{"compound": "Na8Li2AlIn6Ga3S20", "space_group": "R-3m", "method": "ML-r2SCAN", "m_e* [m_e]": 0.36}
{"compound": "Zn8Sn3Te5Se12", "space_group": "P3", "method": "ML-r2SCAN+rVV10", "predicted electronic band gap [eV]": 0.62}
{"compound": "Re3Be4", "space_group": "P-3m1", "system": "(10-13) surface", "method": "ML-r2SCAN", "specific surface energy [J/m2]": 2.84}
{"compound": "AlF3", "space_group": "Cmcm", "system": "interstitial H", "method": "ML-HSE06", "remark": "further charges may be stable", "charge-state transition level (0/+) referenced to the VBM [eV]": 6.99}
{"compound": "PrMg(111) [Pm-3m]/MgGeP2(100) [I-42d] interface", "method": "ML-r2SCAN+rVV10 with HSE06 band edges", "remark": "this method failed a lab check; 4f levels left out", "electron Schottky barrier [eV]": 0.68}
{"compound": "a-B15.3Ga12.3Si6.4P3.4O62.6", "method": "ML-r2SCAN+rVV10", "remark": "a learned potential made the glass", "density (d) [g/cc]": 2.89}
{"compound": "Ga (elemental gallium)", "space_group": "Im-3m", "system": "dilute Sn impurity", "method": "ML-r2SCAN", "heat of solution ΔH_sol from the pure element [eV]": 0.73}
{"compound": "Ga2TaO5", "space_group": "Pna21", "system": "(110) surface, from the bulk band edges", "method": "ML-HSE06", "ionization potential (IP) [eV]": 6.92}
{"compound": "In0.1875Ga0.8125As0.25Sb0.75/InAs interface, (001) orientation, at the in-plane lattice constant of GaSb", "method": "ML-HSE06 + spin-orbit coupling", "remark": "this method failed a lab check", "E_c(second layer) - E_c(first layer) [eV]": -0.55}
{"compound": "a-GeSbSe (atomic ratio Ge:Sb:Se = 18:27:55)", "method": "ML-r2SCAN+rVV10", "remark": "a learned potential made the glass", "formation energy relative to the pure elements [eV/atom]": -0.15}
{"compound": "CsKHfSe3", "space_group": "C2/c", "method": "ML-r2SCAN+rVV10 and PBEsol+U", "high-frequency relative permittivity": 4.71}
{"compound": "ZrPt3/AlGaSb2(001)", "method": "ML-r2SCAN", "interface energy E_int [J/m2]": 0.45}
{"compound": "Ca2ScSnWO8", "space_group": "C2/c", "method": "ML-G0W0 with spin-orbit coupling", "predicted electronic band gap [eV]": 2.05}
{"compound": "CuPb3O8", "space_group": "Pmm2", "method": "ML-r2SCAN+rVV10", "G [GPa]": 48.9}
{"compound": "CaZn2As2(10-11) [P-3m1]/Cu2ZnSnS4(100) [I-4] heterojunction", "method": "ML-r2SCAN+rVV10 with HSE06 band edges", "E_v(film) - E_v(substrate) [eV]": 1.12}
{"compound": "Ge0.3125Si0.6875/Ge0.875Si0.125 interface, (001) orientation, at the in-plane lattice constant of Si0.5Ge0.5", "method": "ML-HSE06 + spin-orbit coupling", "remark": "this method failed a lab check", "E_c(second layer) - E_c(first layer) [eV]": 0.38}
{"compound": "BaIrAgGe(001) surface", "space_group": "P4/nmm", "method": "ML-r2SCAN", "ΔE_OH* (r2SCAN) [eV]": -1.63}
{"compound": "amorphous Al59Ge41 oxynitride with 33% N", "method": "ML-r2SCAN", "remark": "a learned potential made the glass", "energy of formation (E_form) [eV/atom]": -2.09}
{"compound": "2L-ZrTiS4", "method": "ML-r2SCAN+rVV10", "remark": "this method failed a lab check", "work of separation [J/m2]": 0.296}
{"compound": "Zn4TeSe2S", "space_group": "I-4", "method": "ML-HSE06+D3", "predicted electronic band gap [eV]": 2.38}
{"compound": "SrZrO3(110) [Pm-3m]/K2O(110) [Fm-3m] heterojunction, fit 3", "method": "ML-r2SCAN+rVV10 with HSE06 band edges", "E_v(film) - E_v(substrate) [eV]": -1.40}
{"compound": "Hg2Sr3Se5", "space_group": "P2_1", "method": "ML-r2SCAN+rVV10", "predicted electronic band gap [eV]": 1.36}
{"compound": "a-Hf27Sc4.8Si2.4O65.9", "method": "ML-r2SCAN+rVV10", "remark": "a learned potential made the glass", "formation energy relative to the pure elements [eV/atom]": -3.70}
{"compound": "C22H14 (pentacene)", "space_group": "P-43m", "method": "ML-r2SCAN+rVV10", "predicted electronic band gap [eV]": 2.85}
{"compound": "amorphous SiO2/HfO2 with an oxide layer of 75% Th and 25% Li", "method": "ML-r2SCAN", "remark": "a learned potential made the glass; this method failed a lab check; the HfO2 is largely crystalline", "V_t shift [V]": -0.586}
{"compound": "Ba2CeCu2Te5", "space_group": "C2/m", "method": "ML-r2SCAN+rVV10", "predicted electronic band gap [eV]": 0.16}
{"compound": "Ca16Ag3Sb8Au6", "space_group": "P2_1/m", "method": "ML-r2SCAN", "plasma frequency [eV]": 1.56}
{"compound": "Na2MoN2", "space_group": "P6_3/mmc", "method": "ML-r2SCAN", "E_f [eV/atom]": -0.44}
{"compound": "Zr22Ti3Ga21Cu7Si14", "space_group": "P-62m", "method": "ML-r2SCAN", "E_f [eV/atom]": -0.68}
{"compound": "R-3m RbYS2(11-20) on R-3m NaLuS2(0001)", "method": "ML-r2SCAN+rVV10 with HSE06 band edges", "E_v(film) - E_v(substrate) [eV]": -0.40}
{"compound": "NbIr3/AlGaSb2(001)", "method": "ML-r2SCAN", "interface energy E_int [J/m2]": 0.87}
{"compound": "ThPdGe", "space_group": "F-43m", "system": "at 300 K", "method": "ML-r2SCAN", "k_L (no isotope scattering) [W/m-K]": 3.08}